Machine-learning estimates, not calculations

| Formula | Method | Remark | W_sep [J/m2] |
|---|---|---|---|
| P-4m2 AlInP2(100) [zincblende (110)] on a P4/nmm CaHBr(001) substrate | ML-predicted r2SCAN+rVV10 | - | 0.25 |
| Pmc21 ScAlN2(010) [wurtzite (10-10)] on a P-3m1 La2O3(0001) substrate | ML-predicted r2SCAN+rVV10 | - | 1.65 |
| interface between Na(110) and ZnO(10−10) | ML-predicted r2SCAN+rVV10 | this method failed a lab check: a work of adhesion's change between two substrates | 0.91 |
| Pm-3m TmMg(100) on a P63/mmc Pm(0001) substrate | ML-predicted r2SCAN+rVV10 | - | 2.04 |
| Pmmn Cu3Al(100) on an Ibam SiS2(110) substrate | ML-predicted r2SCAN+rVV10 | this method failed a lab check: work of separation | 0.27 |
| C2 Ni5Ge3(110) on P21/m TiS3(101) | ML-predicted r2SCAN+rVV10 | this method failed a lab check: work of separation | 1.29 |
| Cmcm CsCuO(100) on P4/mmm K2PdCl4(001) | ML-predicted r2SCAN+rVV10 | - | 0.52 |
| Imm2 Cu2SnTe3(010) on a R-3m B6P(10-11) substrate | ML-predicted r2SCAN+rVV10 | this method failed a lab check: work of separation | 1.58 |
| R-3m Bi(0001) on a F-43m ZnS(111)B substrate | ML-predicted r2SCAN+rVV10 | this method failed a lab check: work of separation | 0.47 |
| Pm-3m RuAl(100) on a P42/mnm CoGa3(001) substrate | ML-predicted r2SCAN+rVV10 | - | 5.15 |
| Pbcn V2C(010) on a Fm-3m Rb2Te(111) substrate | ML-predicted r2SCAN+rVV10 | this method failed a lab check: work of separation | 0.97 |
| P63/mmc WB2(0001) on R-3m NaLuS2(0001) | ML-predicted r2SCAN+rVV10 | this method failed a lab check: work of separation | 0.63 |